Output of a DFT surrogate for possibly hypothetical materials.

As5ScZr4 (Immm) by ML-r²SCAN (remark: without LO-TO splitting) -> highest Γ-point phonon frequency 266 cm^-1
CuZn(110)–SnO2(110) interface by ML-r2SCAN+rVV10 (remark: this method failed a lab check) -> ideal work of separation (W_sep) 1.53 J/m²
Cs2Li2S4U (C2/m) by ML-r2SCAN+rVV10 -> hole mass 6.1 m0
Ca3GeS (R-3c), iron at the germanium position, under the most favorable growth conditions for the defect by ML-r2SCAN with HSE06 band edges (remark: further charges may be stable) -> E_form (E_F at midgap) 1.69 eV
amorphous 76SiO2·17Al2O3·7MgO by ML-r2SCAN+rVV10 (remark: a learned potential made the glass) -> per-atom formation energy -3.01 eV per atom
orthorhombic BaZnOS(010)/triclinic Te3SeO8(001) heterostructure by ML-r2SCAN+rVV10 with HSE06 band edges -> VBM of BaZnOS relative to Te3SeO8 0.95 eV
La12N3Rh2Sn6 (I4/mmm) by ML-r2SCAN+rVV10 -> plasma frequency ω_p 1.75 eV
amorphous Hf39Te31Se17S13 by ML-r2SCAN with HSE06's shift (remark: a learned potential made the glass; this method failed a lab check) -> predicted Tauc bandgap E_g 1.89 eV
Hf9Mg5N14 (C2/m) by ML-r²SCAN -> shear modulus G 174 GPa
AgAl2CuTe4 (I-42m), tin at the aluminum position by ML-r2SCAN+rVV10 with HSE06 band edges (remark: further charges may be stable) -> (0/-) CTL above the VBM 0.99 eV
I2Sr2Te (P-3m1), at 300 kelvin by ML-r2SCAN+rVV10 -> κ_L (isotopically pure) 1.85 W/m·K
C3CsSe6Ta6 (P-31m) by ML-r²SCAN -> bulk modulus B_0 47.8 GPa
Er2Pt/CdZnTe2(001) Schottky junction by ML-r²SCAN -> interface energy per unit area -0.64 J/m²
Ho2O2S (P-3m1) by ML-r²SCAN -> hole mass 1.05 m0
HSbSr2 (P4/nmm) by ML-HSE06 with spin-orbit coupling -> predicted electronic band gap 1.20 eV
amorphous Sb42Ge18S40 by ML-r2SCAN+rVV10 (remark: a learned potential made the glass) -> dens. 4.56 g/cc
a-BLuO3 on GaN by ML-r2SCAN with hybrid band edges (remark: a learned potential made the glass; this method failed a lab check) -> conduction band discontinuity (barrier for electrons) 2.80 eV
cubic Pd3Sn(110) on orthorhombic Cu3PSe4(110) by ML-r2SCAN+rVV10 with HSE06 band edges (remark: this method failed a lab check) -> n-SBH 0.56 eV
Ca0.5Pb0.5Sn0.75Ti0.25O3/K0.5Na0.5TaO3 on BaSn0.25Ti0.75O3(001) by an ML model of a dielectric-dependent hybrid + SOC (remark: this method failed a lab check) -> VBM of Ca0.5Pb0.5Sn0.75Ti0.25O3 relative to K0.5Na0.5TaO3 0.85 eV
C12H15BrFSc (P21) by ML-r2SCAN+rVV10 -> predicted electronic band gap 3.61 eV
BeP16Sr16Zn7 (P1) by ML-HSEsol -> predicted electronic band gap 1.43 eV
CuZn(110)–MgF2(100) interface by ML-r2SCAN+rVV10 (remark: this method failed a lab check) -> ideal work of separation (W_sep) 0.27 J/m²
a-Sc0.7Al0.3O0.91N0.39 on 4H-SiC by ML-r2SCAN with hybrid band edges (remark: a learned potential made the glass; this method failed a lab check) -> conduction band discontinuity (barrier for electrons) 0.38 eV
C12H12BiI3N2 (P-1) by ML-r2SCAN+rVV10 -> shear modulus G 5.1 GPa
cubic Pt(100)/hexagonal CaIn2P2(0001) junction by ML-r2SCAN+rVV10 (remark: this method failed a lab check) -> separation work 3.48 J/m²
amorphous 63Y2O3·33Ta2O5·4Al2O3 by ML-r²SCAN (remark: a learned potential made the glass) -> DC dielectric constant 19.2
GeHRhSr (P4/mmm), (113) face by ML-BEEF-vdW, on RPBE's structures -> E_ads(O) from BEEF-vdW -0.80 eV
β-AlIn0.25Ga0.75O3/β-AlIn0.5Ga0.5O3 heterojunction, strained to β-In0.5Ga1.5O3 (010) by an ML model of a dielectric-dependent hybrid + SOC (remark: this method failed a lab check) -> CBM of β-AlIn0.5Ga0.5O3 relative to β-AlIn0.25Ga0.75O3 -0.43 eV
CrGeRh2 (Fm-3m), neutral rhodium vacancy defect, Rh-rich limit by ML-r²SCAN -> defect formation enthalpy ΔH_f 0.66 eV
crystalline Ni3Zr on amorphous Al2O3 by ML-r²SCAN (remark: a learned potential made the glass; this method failed a lab check) -> eWF 3.99 eV
ScBr2 homobilayer by ML-r2SCAN+rVV10 (remark: this method failed a lab check) -> interfacial work of separation 0.199 J/m²
bilayer NbOsTe4 by ML-r2SCAN+rVV10 (remark: this method failed a lab check) -> interfacial work of separation 0.374 J/m²